Estimated by a model fitted to DFT

Compound & Theory & Remark & Work of separation [J/m²] \\
\hline
cubic CdTe(110) covered by MoSi2-type TaNi$_{2}$(001) & estimated r2SCAN+rVV10 & this method failed a lab check: work of separation & 2.07 \\
chalcopyrite AgGaTe$_{2}$(103) covered by cubic TaC(100) & estimated r2SCAN+rVV10 & this method failed a lab check: work of separation & 0.75 \\
MoSi2-type TaNi$_{2}$(001) covered by cubic RhSi(100) & estimated r2SCAN+rVV10 & - & 3.92 \\
cubic NaBr(110) covered by cubic RuS$_{2}$(100) & estimated r2SCAN+rVV10 & - & 0.49 \\
cubic TiIr$_{3}$(111) covered by monoclinic TaTe$_{2}$(20$\bar{1}$) & estimated r2SCAN+rVV10 & - & 1.71 \\
P63/mmc WSe2(0001) on Pn-3m Cu2O(110) & estimated r2SCAN+rVV10 & - & 0.81 \\
P-6m2 ZrTe(11-20) on P42/mnm IrO2(110) & estimated r2SCAN+rVV10 & - & 3.71 \\
perovskite SrBiO$_{3}$(10$\bar{1}$) covered by hexagonal AlB$_{2}$(10$\bar{1}$1) & estimated r2SCAN+rVV10 & this method failed a lab check: work of separation & 3.61 \\
Pb(111)–ZnTiO$_{3}$(0001) interface & estimated r2SCAN+rVV10 & this method failed a lab check: a work of adhesion's change between two substrates & 0.66 \\
orthorhombic CsPbBr$_{3}$(010) covered by cubic CoAl(110) & estimated r2SCAN+rVV10 & this method failed a lab check: work of separation & 0.88 \\
C49 ZrSi$_{2}$(010) covered by orthorhombic PtSi(100) & estimated r2SCAN+rVV10 & - & 3.63 \\
chalcopyrite MgGeAs$_{2}$(100) covered by cubic ZnSe(110) & estimated r2SCAN+rVV10 & - & 0.37 \\
orthorhombic MgTe$_{2}$O$_{5}$(001) covered by cubic La$_{2}$Hf$_{2}$O$_{7}$(110) & estimated r2SCAN+rVV10 & - & 0.8 \\
chalcopyrite CuBS$_{2}$(101) covered by fcc Rh(110) & estimated r2SCAN+rVV10 & this method failed a lab check: work of separation & 2.35 \\
tetragonal Ta$_{3}$B$_{2}$(100) covered by cubic LaPb$_{3}$(110) & estimated r2SCAN+rVV10 & - & 2.31 \\
orthorhombic AuSn$_{4}$(001) covered by NaTl-type LiGa(111) & estimated r2SCAN+rVV10 & - & 1.23 \\
ferroelectric orthorhombic HfO$_{2}$(210) covered by CsCl-type HoHg(110) & estimated r2SCAN+rVV10 & this method failed a lab check: work of separation & 1.97 \\
Sc(0001) on Ti2N(101) (anti-rutile structure) & estimated r2SCAN+rVV10 & this method has passed no lab check, and failed one on pairs that react & 3.04 \\
Fm-3m Tl2PtCl6(110) on F-43m Li2AgSb(100) & estimated r2SCAN+rVV10 & - & 1.14 \\
hexagonal Zr$_{5}$Al$_{3}$C(10$\bar{1}$1) covered by Mn5Si3-type Y$_{5}$Si$_{3}$(10$\bar{1}$0) & estimated r2SCAN+rVV10 & - & 2.7 \\
hexagonal WC(10$\bar{1}$0) covered by marcasite-type NiSb$_{2}$(110) & estimated r2SCAN+rVV10 & - & 2.66 \\
cubic RbCaF$_{3}$(100) covered by cubic Pd$_{13}$Te$_{3}$(100) & estimated r2SCAN+rVV10 & this method failed a lab check: work of separation & 0.67 \\
cubic NaF(100) covered by cubic V$_{3}$Sb(100) & estimated r2SCAN+rVV10 & this method failed a lab check: work of separation & 0.65 \\
α-CdP$_{2}$(010) covered by monoclinic Ni$_{3}$Sn$_{4}$(100) & estimated r2SCAN+rVV10 & this method failed a lab check: work of separation & 1.42 \\
Pm-3m Ti3AlC(110) on P6222 NbSi2(10-10) & estimated r2SCAN+rVV10 & - & 4.44 \\
scheelite CaWO$_{4}$(001) covered by monoclinic NbTe$_{2}$(10$\bar{1}$) & estimated r2SCAN+rVV10 & this method failed a lab check: work of separation & 0.28 \\
Bi(0001)–LiGaO$_{2}$(010) interface & estimated r2SCAN+rVV10 & this method failed a lab check: a work of adhesion's change between two substrates & 0.43 \\
F-43m InAs(100) on I4/m Ba2CaWO6(110) & estimated r2SCAN+rVV10 & - & 1.26 \\
orthorhombic Sb$_{2}$Se$_{3}$(100) covered by orthorhombic ScGe(010) & estimated r2SCAN+rVV10 & this method failed a lab check: work of separation & 1.03 \\
rhombohedral Sr$_{2}$NBr(0001) covered by monoclinic Zn$_{2}$V$_{2}$O$_{7}$(110) & estimated r2SCAN+rVV10 & - & 0.33 \\
cubic ZrB$_{12}$(111) covered by cubic LaPd$_{3}$(111) & estimated r2SCAN+rVV10 & - & 3.38 \\
C2/c Cu6Sn5(110) on Fm-3m Cu(111) & estimated r2SCAN+rVV10 & - & 2.28 \\